Estimates, from a fitted model

ML-estimated Debye temperature [K]:
CeVTiNbHf 190
RuIn4Eu (Pmma) 210
Y6MgSe10 250
Te0.08Se1.92InI 150
Pr0.9Sr0.1MnO3 450
Ta2P4O15 440
Ni2ZrMgSb2 340
Ni4Te16Ru3 230